{"formula": "Ca₁₅Sb₆P₄", "sg": "F4̄3m, cubic", "xc": "ML-r2SCAN and r2SCAN+rVV10", "high-frequency relative permittivity": 7.9}
{"formula": "C₁₁H₁₄BrNO₂", "sg": "P1̄, triclinic", "xc": "ML-r2SCAN+rVV10", "predicted E_gap [eV]": 3.4}
{"formula": "Hf₅Zr₂Co₃Cu₄Pd₃", "sg": "P4/mmm, tetragonal", "xc": "ML-DFT-r2SCAN", "ΔEf [eV/atom]": -0.4}
{"formula": "orthorhombic RuB₂(001)/trigonal BeF₂(101̄1) Schottky contact", "xc": "ML-r2SCAN+rVV10 with HSE06 band edges", "remark": "this method failed a lab check", "n-type SBH [eV]": 3.4}
{"formula": "NbNi", "sg": "Pmmn, orthorhombic", "case": "(010) facet", "xc": "ML-DFT-r2SCAN", "specific surface energy [J/m2]": 2.4}
{"formula": "NiSi₂(111)–1L MoSe₂ interface", "xc": "ML-r2SCAN+rVV10 with HSE06 band edges", "remark": "this method failed a lab check", "n-type SBH [eV]": 0.7}
{"formula": "amorphous Zn76Al19In5 oxide", "xc": "ML-DFT-r2SCAN", "remark": "a learned potential made the glass", "static relative permittivity": 11}
{"formula": "Be₂TeSe", "sg": "P1, triclinic", "xc": "ML-r2SCAN+rVV10", "modulus of rigidity [GPa]": 48}
{"formula": "Ba₂SiS₄ (barium orthothiosilicate)", "sg": "P2₁/m, monoclinic", "case": "Si self-interstitial", "xc": "ML-r2SCAN+rVV10 with HSE06 band edges", "remark": "further charges may be stable", "E(0/-1) - E_VBM [eV]": 2.7}
{"formula": "monoclinic PbTi₃O₇(001)/rock-salt NaI(100) interface", "xc": "ML-r2SCAN+rVV10", "remark": "this method failed a lab check", "work of separation [J/m2]": 0.5}
{"formula": "junction between β-Al₀.₂₅Ga₁.₇₅O₃ and β-Ga₂O₃ grown on β-Al₁.₂₅Ga₀.₇₅O₃(001)", "xc": "an ML model of a dielectric-dependent hybrid + SOC", "remark": "this method failed a lab check", "valence band step from the second layer to the first layer [eV]": 0.0}
{"formula": "ScB₂C", "sg": "R3̄m, rhombohedral", "xc": "ML-r2SCAN, quasi-harmonic to first order", "average linear CTE at 300 K (r2SCAN) [×10⁻⁶ K⁻¹]": 6}
{"formula": "amorphous Sc0.6Al0.4O0.91N0.39 on SiGe", "xc": "ML-r2SCAN with hybrid band edges", "remark": "a learned potential made the glass; this method failed a lab check", "CBO (insulator relative to the semiconductor) [eV]": 1.7}
{"formula": "UMg4C5", "sg": "R-3m", "case": "(0001) surface", "xc": "ML-DFT-r2SCAN", "specific surface energy [J/m2]": 0.8}
{"formula": "RbAgCO3", "sg": "Ibca", "xc": "ML-DFT-r2SCAN", "modulus of rigidity [GPa]": 14}
{"formula": "SrGe(SbO₄)₂", "sg": "P4₁2₁2, tetragonal", "xc": "ML-DFT-r2SCAN", "electron effective mass [mₑ]": 0.3}